Estimated by a model fitted to DFT

{"formula": "HfO2", "sg": "Pca21", "case": "nearest-neighbor pair of a K_i interstitial and lanthanum on the hafnium site", "xc": "ML-predicted HSE06", "remark": "shallow levels aren't counted", "distance of the +1/0 level below the conduction band [eV]": 5.47}